Neural-network predictions for real and hypothetical materials

Crystal  Symmetry  Case  Method  Remark  Result
Sc₅NbC₆ (scandium niobium carbide)  No. 12  neutral point defect V_Sc, Sc-rich chemical potentials  ML-r2SCAN meta-GGA  -  defect formation energy 5.5 eV
intermetallic YInRh₂  No. 40  interstitial rhodium diffusion, path: the easiest  ML-r²SCAN on a learned potential's paths  -  migration barrier 0.6 eV
CaNi₇Ga₁₆O₃₂ (calcium nickel gallium oxide)  No. 8  -  ML-r²SCAN+U  -  bulk modulus K 184 GPa
PuThTl4Sn2As4S4  P4mm  -  ML-HSE06 hybrid DFT  -  predicted energy gap 0.1 eV
K₂₄Na₁₆I₃₅Br₅ (100)  No. 41  from the bulk band edges  ML-r²SCAN+rVV10  -  ionisation energy 5.7 eV
Cs₃Y₃HfS₈ (cesium yttrium hafnium sulfide)  No. 166  -  ML-r²SCAN+rVV10  -  shear modulus G 26 GPa
K₂SrCa₅Pb₂Br₁₈  No. 2  -  ML-r²SCAN+rVV10  -  hole effective mass 5 m₀
CuAuSc₂S₄ (copper gold scandium sulfide)  No. 2  point defect Pt_Sc, growth conditions giving the lowest defect formation energy  ML-r²SCAN with HSE06 band edges  further charges may be stable  formation energy ΔEf with the Fermi level at the center of the bandgap 1.5 eV
S8O  Pca21  -  ML-r²SCAN+rVV10  -  electron band mass 2.1 m₀
Ba2PdAg  Cmce  -  ML-r²SCAN, quasi-harmonic to first order  -  mean linear thermal expansion coefficient at room temperature from r2SCAN 19 ppm/°C
Sc(0001) on Sr-ended SrVO3(001) (cubic perovskite structure)  -  -  ML-r²SCAN+rVV10  this method failed a lab check  work of separation (WoS) 2.1 J/m^2
Y (0001) in contact with HfGeO₄ (001)  -  -  ML-r²SCAN+rVV10  this method failed a lab check  work of separation (WoS) 3.2 J/m^2
Sc₂GaAlO₆ (scandium gallium aluminum oxide)  No. 160  -  ML-r2SCAN meta-GGA  -  electron band mass 1.2 m₀
Pm-3m FeRh(100) on P63mc AlN(0001)A, fit 2  -  -  ML-r²SCAN+rVV10 with HSE06 band edges  this method failed a lab check  Schottky barrier Φn 3.1 eV
Ti₁₈Fe₄N₉F₉  No. 166  -  ML-GGA-PBEsol  -  electrical resistivity at 300 K 91 micro-ohm cm
intermetallic Na₄CdAgSn₂  No. 11  -  ML-r²SCAN+rVV10  -  plasma frequency ωp 2.8 eV
CsLa₂CuTeS₃ (111)  No. 63  from the bulk band edges  ML-HSE06 hybrid DFT  -  ionisation energy 4.7 eV
KWC2  I-42d  -  ML-r2SCAN meta-GGA  -  shear modulus G 30 GPa
amorphous As19Ga28S40Te13  -  -  ML-r²SCAN+D3  a learned potential made the glass  formation energy -0.4 eV atom⁻¹
BaNbO₃ (100)/La₂Si₂O₇ (011) interface  -  -  ML-r²SCAN+rVV10 with HSE06 band edges  this method failed a lab check  Schottky barrier Φn 2.4 eV
Ca (001) in contact with LiTaO₃ (10−10)  -  -  ML-r²SCAN+rVV10  this method failed a lab check  work of separation (WoS) 1.5 J/m^2
Cs₂BeF₄ (cesium beryllium fluoride)  No. 62  (100) face, from the bulk band edges  ML-r2SCAN meta-GGA  -  ionisation energy 7.2 eV
AsSO₅ (001)  No. 2  -  ML-r2SCAN meta-GGA  -  γ_surf 0.1 J/m^2
V₂AlC (0001)/Lu (0001)  -  -  ML-r²SCAN+rVV10  this method failed a lab check  work of interfacial separation 3.7 J/m^2
CsNbSbPdS₅  No. 51  -  ML-r²SCAN+rVV10  -  formation energy from the elements -0.9 eV atom⁻¹
amorphous Hf0.9Mg0.1O1.9 on Si  -  -  ML-r²SCAN with hybrid band edges  a learned potential made the glass; this method failed a lab check  CBO (insulator relative to the semiconductor) 1.6 eV
intermetallic Sc₃MgIr₈  No. 156  one magnesium and one iridium atom with their lattice sites swapped, charge: 0  ML-r2SCAN meta-GGA  -  site-exchange energy for two neighboring atoms 1.2 eV
LaMg₂MnH₈ (lanthanum magnesium manganese hydride)  No. 11  -  ML-r2SCAN meta-GGA  -  hole effective mass 5 m₀
TlCu₆S₄ (thallium copper sulfide)  No. 139  (321) face  ML-r2SCAN meta-GGA  -  meta-GGA (r2SCAN) adsorption energy for *H 0.0 eV
intermetallic USc₂ (10-10)  No. 191  -  ML-r2SCAN meta-GGA  -  γ_surf 1.4 J/m^2
Pm-3m SrTl(110) on P212121 BaSiO3(001), fit 2  -  -  ML-r²SCAN+rVV10 with HSE06 band edges  this method failed a lab check  Schottky barrier Φn 1.3 eV
TeMoS₄  No. 35  point defect V_S  ML-r²SCAN+rVV10 with HSE06 band edges  further charges may be stable  (−1/0) acceptor level above the valence band 0.7 eV